Throughout this document, values are a machine-learned model's estimates of what the named functional would produce, not calculations or measurements. Some random noise has been added.

The surrogate HSE06 data give the binding energy (drop in energy from two distant neutral defects to one neutral pair) for one P atom in place of a host La atom and a single In atom replacing La side by side in rhombohedral LaAlO3 as about 0.7 eV.
The short answer is that the surrogate HSE06 neutral complex binding energy for the nearest-neighbour configuration of the Au_i defect and the Ni_Ga substitutional defect in GaN (P63mc) is 2.5 eV.
Question: For one Pt atom in an interstitial position directly beside the Au-on-Ti substitution in anatase TiO2, what is the binding energy (energy released when two neutral defects form a neutral pair) in surrogate HSE06? Answer: about 3.22 eV.
The table lists the surrogate HSE06 neutral binding energy (referenced to the two isolated neutral defects, positive if pairing is favoured) for Ta occupying one Mo site and N on the S sublattice on neighbouring sites in monolayer MoS2 as 0.9 eV.
